Estimates, from a fitted model

For each compound: ML-estimated volume per atom [Å³]; ML-estimated formation enthalpy [eV/atom]; ML-estimated thermal conductivity [W/(m K)]; ML-estimated Young's modulus [GPa]
K8Zn7In10Au2: 28.8, -0.21, 10.3, 43
BaNdCuSe3: 26.5, -1.80, 1.10, 65
K2O5: 17.35, -0.82, 1.31, 23
Imm2 CdZn4Se4O: 21.2, -0.94, 2.24, 70
Cmcm Yb2Si9Pt3: 16.62, -0.65, 10.7, 160
Si4Rh5: 13.38, -0.77, 16.8, 240
Na3Ho3CO6F4: 13.07, -3.25, 1.53, 90
Co8Sb2SeS16: 16.96, -0.47, 3.36, 110
silver tellurate: 14.01, -0.75, 1.51, 46
P-3m1 Na2CI6: 38.4, -0.44, 0.71, 10
NiAsHO4: 10.67, -1.38, 4.28, 110
P213 EuSbCo: 23.5, -0.68, 3.81, 90
Mn3Sn14Se11S6: 25.1, -0.53, 0.65, 46
Mn2B4Se13: 22.4, -0.33, 2.83, 33
O(AuF)3: 15.41, -0.63, 1.22, 38
Rb0.75Na0.25BH6N2: 10.73, -0.45, 1.28, 24
Ba3DyO9Pt2: 14.98, -2.32, 2.03, 130
CsCoC3S3N3: 21.2, -0.11, 1.68, 22
BC18I10F5: 21.8, -0.08, 1.64, 12
Rb5ZnIBr6: 38.1, -1.82, 0.499, 17
Na3PS3O12: 12.76, -1.96, 1.46, 44
RbNi4S3: 17.26, -0.60, 10.7, 73
Y3NiInO0.14S6.86: 20.8, -1.72, 1.43, 90
BaCa2C2Cl2O6: 15.57, -2.59, 1.34, 65
SrVGe2O7: 13.16, -2.41, 2.02, 110
Zn0.97Ba0.03F2: 11.74, -2.70, 4.80, 90
Cs0.99Rb0.01PrMo2O8: 16.61, -2.53, 1.98, 59
B11Mg2: 8.64, -0.17, 19.3, 310
Rb2TeBr0.51Cl5.49: 30.5, -1.41, 0.477, 19
ZnNd2Se4: 25.8, -1.78, 1.31, 70
Rb3Ta2Ag3Se8: 30.3, -0.89, 0.59, 21
K2V3S4O21: 13.42, -1.92, 2.24, 57